Crystal, Theory, Remark, Young's modulus [GPa]
glassy (TeO₂)₀.₇(BaO)₀.₂₃(ZrO₂)₀.₀₇, ML-r2SCAN+rVV10, a learned potential made the glass, 38.0